formula	symmetry	case	theory	surface energy [J/m^2]
MoScN3(010) slab	C2/c	-	ML-r2SCAN+rVV10	1.3
AgGa2In2Te7(110) slab	Pmn21	-	ML-r²SCAN	0.2
Ni5Cu2Mn(011) slab	P1	-	ML-r²SCAN	2.2
FeNb6PtSe	P4/nmm	(001) surface	ML-rev-vdW-DF2	0.3